# Values estimated by a neural network for real and hypothetical materials (not calculations)

When cubic Mn₂Fe₃B₇Br₂O₁₆ (F4̄3c) is calculated with ML-HSE06 hybrid DFT, the high-frequency dielectric constant is 3.71.

When orthorhombic Ba₃Al₂ (Cmmm) is calculated with ML-r2SCAN meta-GGA, the bulk modulus B is 17.2 GPa.

We ran ML-r2SCAN meta-GGA on monoclinic Mg₂V₂O₇ (C2/c) and found that its direction-averaged coefficient of linear thermal expansion (CLTE) at 300 K is 2.8 10⁻⁶/K.

When glassy silicon aluminum oxynitride (Al/(Si+Al) = 0.4, N/(N+O) = 0.49) is calculated with ML-r2SCAN with HSE06's shift (remark: a learned potential made the glass; this method failed a lab check), the predicted band gap energy by the Tauc method is 5.12 eV.

We ran ML-r2SCAN+rVV10 with HSE06 band edges on TiN(001) on BiOCl(001) (matlockite structure) and found that its electron barrier height is -0.43 eV.

We ran ML-HSE06 + SOC on the interface of InAs with In₀.₆₂₅Al₀.₃₇₅As₀.₈₁₂₅Sb₀.₁₈₇₅, coherently strained to (001)-oriented In₀.₅₅Ga₀.₄₅As (remark: this method failed a lab check) and found that its band offset VBM(first layer) − VBM(second layer) is 0.01 eV.

We ran ML-r2SCAN+rVV10 on a (100)-oriented orthorhombic KGaCl₄ surface (Pnma) and found that its γ_surf is 0.17 J/m².

We ran ML-r2SCAN meta-GGA on amorphous H39N29Si24B8 at 2.419 g/cm³ (remark: a learned potential made the glass) and found that its ε_s is 7.15.

We ran ML-r2SCAN+rVV10 on bilayer SiAs2 (remark: this method failed a lab check) and found that its ideal work of separation is 0.291 J/m².

When monoclinic Ca₂BiAlO₆ (P2₁/c) is calculated with ML-r2SCAN+rVV10, the bulk modulus B is 163 GPa.

When hexagonal Cr₂Be₃Si (P6₃/mmc) is calculated with ML-r2SCAN meta-GGA, the modulus of rigidity is 147 GPa.

We ran ML-r2SCAN+rVV10 with HSE06 band edges on tetragonal BaTiO₃(100) on a SiO₂(100) (P4₁2₁2) substrate and found that its band offset VBM(film) − VBM(substrate) is 1.41 eV.

When two-layer WAg₂S₄ is calculated with ML-r2SCAN+rVV10 (remark: this method failed a lab check), the ideal work of separation is 0.235 J/m².

We ran ML-r2SCAN meta-GGA on a HfSn electrode on a-HfO₂ (remark: a learned potential made the glass; this method failed a lab check) and found that its effective work function of the metal on the dielectric is 3.62 eV.

We ran ML-r2SCAN meta-GGA on rhombohedral BaFe₂O(BO₃)₂ (R32) and found that its static relative permittivity is 7.5.

We ran ML-r2SCAN+rVV10 on cubic RbAu(110)/cubic SrTiO₃(100) (remark: this method failed a lab check) and found that its work of separation W_sep is 0.83 J/m².